Predictions of a model fitted to DFT for possibly hypothetical materials:

Calculations on Pd2FeSr (P6_3/mmc, #194) with ML-r²SCAN yield an energy gain of the FM state over the most stable alternative spin configuration of -22 meV per magnetic atom.
Calculations on Tl2P2O7 (P2_1/c, #14) with ML-r²SCAN yield a frequency of the most intense IR-active phonon of 1071 cm-1.